Rough figures, taken from calculations and perturbed at random.

Note that the approximate DFT (r2SCAN) lowest energy found relative to the nearest pair (charge 0, 4.16 Å apart) for a N_O-Ge_Al pair in corundum (Al₂O₃) is 0.8 eV.
When Ba on Hf's site next to Ba on Hf's site in monoclinic HfO2 (P21/c) (remark: the host may rearrange around Ba_Hf(0)) is treated with approximate PBE0, the binding energy (positive if they attract) (Ba_Hf(0) + Ba_Hf(0) → Ba_Hf–Ba_Hf(0)) is 2.03 eV.
The approximate hybrid DFT (HSE06) value of the binding energy (positive if they attract) (between neutral defects) for a Mg_Ga-B_Ga pair in wurtzite GaN (P6₃mc, no. 186) is 0.5 eV.
The approximate r2SCAN with hybrid band edges functional places the hole barrier for a GaN channel with an a-Hf₀.₆Sc₀.₄O₁.₁N₀.₄₇ dielectric (remark: a learned potential made the glass) at about 0.00 eV.
At the approximate r2SCAN+rVV10 with HSE06 band edges level, the hole barrier from the lower sheet into the upper for a bilayer with antimonene on top of PtTe₂ (remark: this method failed a lab check: barrier for holes) is 0.6 eV.
We report the approximate hybrid DFT (HSE06) binding energy (positive if they attract) (between neutral defects) for a S_O-S_O pair in monoclinic HfO₂ (P2₁/c, no. 14) (remark: a level of S_O–S_O may be missing) as about 0.19 eV.
Property: shift of the electron barrier; system: an amorphous Ti₀.₅₀Si₀.₅₀ contact on Si (sample 25) with In at void site 3 of the film, next to 3 Ti and 8 Si atoms; approximate r2SCAN (VASP, relaxed, spin orbit: False) value: about 0.1 eV.
Applied to antimony in ruthenium at 500 K, approximate DFT (r2SCAN) gives the segregation energy at the deepest site as about -0.90 eV.
Within the approximate DFT (r2SCAN) approximation, the binding energy (positive if they attract) (La_Hf(-1) + Zr_Hf(0) → La_Hf–Zr_Hf(-1)) for a Zr_Hf-La_Hf pair in monoclinic HfO₂ takes the value -0.42 eV.
Next is a 1L WSe₂ channel with an a-Hf₀.₉Si₀.₁O₂ dielectric (remark: a learned potential made the glass; this method failed its lab check), where approximate r2SCAN with hybrid band edges puts the electron barrier at 1.8 eV.
The approximate r2SCAN+rVV10 data give the work of separation for Pm3̄m Sc₃InN(111) deposited on I4/mcm CoSn₂(100) as about 2.1 J/m².
Within approximate r2SCAN+rVV10 with HSE06 band edges, the conduction offset (film less substrate) for F4̄3m AlSb(100) with an I4̄ ZnIn₂Te₄(100) overlayer comes to -0.51 eV.
For a Hf_Si-Hf_Si pair in low quartz (SiO₂), we find the approximate hybrid DFT (HSE06) transition level above valence band (0/-1) to be 6.90 eV.
Modelling a V_Se-In_Zn pair in zinc blende ZnSe with approximate hybrid DFT (HSE06), one finds that the metastable transition level below conduction band (0/-1) is about 0.41 eV.
